Throughout this document, values are a machine-learned model's estimates of what the named functional would produce, not calculations or measurements. Some random noise has been added.

ML-DFT (r2SCAN) interfacial dopant segregation energy for the S_Ge substitutional defect placed at the W-on-Ge(001) interface (remark: an idealized interface): -2.6 eV.
In the ML-DFT (r2SCAN) description of the SrSi/Ge(001) heterointerface hosting substitutional Zn on the Ge site (remark: an idealized interface), the solute segregation energy (energy with the dopant at its preferred interface site less that with it in the semiconductor) is -0.9 eV.
With ML-DFT (r2SCAN), the interfacial segregation energy for the Sb_Si substitutional defect where PtGe meets Si(111) (remark: an idealized interface) is about -1.0 eV.
The entry for Mg on a host lattice site at an interface site in the SrSi/Ge(001) stack (remark: an idealized interface) records the ML-DFT (r2SCAN) segregation energy (best interface site versus semiconductor bulk, negative values favour pile-up) as -1.72 eV.
The segregation energy per atom (most stable interface position minus a position inside the semiconductor) for the HfTiO4/Si(001) heterointerface hosting Bi at a site normally held by Si (remark: an idealized interface; a learned potential made the glass), according to ML-DFT (r2SCAN), is about -0.68 eV.
Entry for the B_i defect at the Si(001) face beneath a layer of Ni3Sn4 (remark: an idealized interface): ML-DFT (r2SCAN) segregation energy (minimum dopant energy over interface sites minus its energy within the semiconductor) = about -2.9 eV.
